Estimates, from a fitted model

For each compound: ML-estimated static dielectric constant; ML-estimated thermal conductivity [W/(m K)]; ML-estimated formation energy [eV/atom]
Bi2MnCoO6 | 28.8 1.9 -1.48
CeCoB5O10 | 8.7 5.3 -2.78
Mn2B2S4O17 | 6.0 2.8 -1.87
SiGd2B2O8 | 10.9 4.3 -3.37
Sc0.6Al0.4N | 29.7 9 -1.90
BaGa2O4 | 11.2 3.7 -2.59
CsLa3F10 | 10.3 2.0 -4.25
KAlSe2O6 | 7.5 2.1 -1.82